# Machine-learning estimates for materials that may not exist

intermetallic Pd2Rh3Ga2 in C2/m, no. 12
functional: ML-r²SCAN
imaginary part of the interband dielectric function at 5 eV: 6.28

strontium molybdenum fluoride (SrMoF6) in P-1, no. 2, (10-1) surface plane
functional: ML-r2SCAN+U
predicted electronic band gap of the surface: 1.71 eV